Surrogate-model predictions for possibly hypothetical materials:

[ML-HSE06] KV4O10F (space group Cm): predicted Eg^dir = 3.23 eV
[ML-HSE06] barium bismuth oxide BaBi2O4 (space group C2/m, monoclinic): predicted Eg^dir = 3.86 eV
[ML-HSE06] I2 La2 Nb2 O7 (space group P4_2/m, tetragonal): predicted Eg^dir = 2.09 eV
[ML-HSE06] Ba2 Pb6 S13 Sn1 Sr3 (space group Cm, monoclinic): predicted Eg^dir = 1.99 eV
[ML-HSE06] magnesium cadmium chloride MgCdCl4 (space group R-3m, rhombohedral): predicted Eg^dir = 5.63 eV
[ML-HSE06] C6H6AgTi3O4 (space group P2_1/c, monoclinic): predicted Eg^dir = 1.76 eV
[ML-r2SCAN+U+rVV10] thallium molybdenum chloride TlMoCl6 (space group R-3m, rhombohedral): predicted Eg^dir = 0.82 eV
[ML-GW (G₀W₀@r2SCAN)] yttrium fluoride (space group Pnma, orthorhombic): predicted Eg^dir = 9.52 eV
[ML-r2SCAN+rVV10] thallium lanthanum scandium phosphide Tl2LaScP4 (space group P2/m, monoclinic): predicted Eg^dir = 0.61 eV
[ML-HSE06] LiZrS2Cl (space group P21/m): predicted Eg^dir = 2.40 eV
[ML-r2SCAN] sodium radium cerium fluoride Na2RaCeF8 (space group I-4m2, tetragonal): predicted Eg^dir = 2.87 eV
[ML-r2SCAN] potassium rubidium titanium oxide K4Rb2Ti3O9 (space group P1, triclinic): predicted Eg^dir = 4.24 eV
[ML-r2SCAN+rVV10] Cs3K2NaI6 (space group C2/m): predicted Eg^dir = 4.35 eV
[ML-r2SCAN+rVV10] C19H15BrN2O (space group P-1, triclinic): predicted Eg^dir = 2.75 eV
[ML-HSE06] gadolinium ruthenium oxide Gd3RuO7 (space group Cmcm, orthorhombic): predicted Eg^dir = 2.29 eV
[ML-r2SCAN+rVV10] Cl2 Co1 H20 N4 O10 Si20 (space group P-1, triclinic): predicted Eg^dir = 1.55 eV
[ML-HSE06] H1 Hg1 La1 O4 (space group P2_12_12_1, orthorhombic): predicted Eg^dir = 3.38 eV
[ML-HSE06] Sr3La2(CO3)5F2 (space group C2/m): predicted Eg^dir = 6.63 eV
[ML-r2SCAN+rVV10] Br15 Cl5 I4 Sc8 (space group P1, triclinic): predicted Eg^dir = 2.46 eV
[ML-r2SCAN+rVV10] Mo1 O7 Pb2 (space group P2/c, monoclinic): predicted Eg^dir = 1.09 eV
[ML-HSE06] Ag1 Cd1 H1 O4 Si1 (space group P2_1/c, monoclinic): predicted Eg^dir = 2.81 eV
[ML-r2SCAN+rVV10] Sr3Ag2Br8 (space group C2/m): predicted Eg^dir = 3.54 eV
[ML-r2SCAN+rVV10] Sr2InRuO6 (space group R-3m): predicted Eg^dir = 1.33 eV
[ML-r2SCAN+U] zinc barium tin oxide Zn2BaSnO4 (space group C2/c, monoclinic): predicted Eg^dir = 2.30 eV
[ML-r2SCANh] Zr2Ni2AlBi (space group I-42d): predicted Eg^dir = 0.93 eV
[ML-HSE06+D3] sodium cadmium chloride NaCd2Cl5 (space group Cmcm, orthorhombic): predicted Eg^dir = 4.42 eV
[ML-HSE06] gadolinium molybdenum oxide Gd6MoO12 (space group R-3, rhombohedral): predicted Eg^dir = 3.47 eV
[ML-r2SCAN+rVV10] Li2(NH3)4SO4 (space group P-421c): predicted Eg^dir = 5.23 eV
[ML-HSE06] Cd4 O7 Se1 Zn4 (space group P1, triclinic): predicted Eg^dir = 1.38 eV
[ML-HSE06] La1 O6 Ra1 Sc1 Zr1 (space group Pmc2_1, orthorhombic): predicted Eg^dir = 5.31 eV
[ML-HSE06] cesium silver neptunium telluride Cs2Ag2NpTe4 (space group C2/m, monoclinic): predicted Eg^dir = 0.89 eV
[ML-r2SCAN+rVV10] B (space group Pnnm): predicted Eg^dir = 1.76 eV